## glassy Pb0.49Ta0.3Hf0.21O1.66
ML-DFT-r2SCAN results
remark: a learned potential made the glass
DC dielectric constant: 21.5

## glassy zirconium phosphorus oxynitride (P/(Zr+P) = 0.19, N/(N+O) = 0.37)
ML-DFT-r2SCAN results
remark: a learned potential made the glass
DC dielectric constant: 23.5

## amorphous Fe72Si24Hf4 oxide
ML-DFT-r2SCAN results
remark: a learned potential made the glass
DC dielectric constant: 11.0

## amorphous Nb63Hf19La18 oxide
ML-DFT-r2SCAN results
remark: a learned potential made the glass
DC dielectric constant: 22.0